A fitted model's guesses for real and hypothetical materials (not first-principles results).

Crystal  Functional  Remark  Separation work [J m⁻²]
rhombohedral InSe(0001) deposited on rhombohedral CuRhO₂(011̄2)  ML-r2SCAN+rVV10  this method failed a lab check  0.52
hexagonal CaP(101̄0) deposited on tetragonal SrAu₂O₄(112)  ML-r2SCAN+rVV10  this method failed a lab check  3.33
C15 ScNi₂(100) deposited on cubic MgAl₂O₄(100)  ML-r2SCAN+rVV10  this method failed a lab check  3.08
cubic CdS(110) deposited on monoclinic ZrSe₃(001)  ML-r2SCAN+rVV10  this method failed a lab check  0.25
hexagonal ZnS(101̄0) deposited on cubic ErNiSb(110)  ML-r2SCAN+rVV10  this method failed a lab check  1.18
orthorhombic GeS(100) deposited on cubic CsBr(110)  ML-r2SCAN+rVV10  this method failed a lab check  0.26
η′-Cu₆Sn₅(110) deposited on cubic Ge(111)  ML-r2SCAN+rVV10  this method failed a lab check  1.81
orthorhombic TiGe₂(010) deposited on fcc Pd(111)  ML-r2SCAN+rVV10  this method failed a lab check  3.74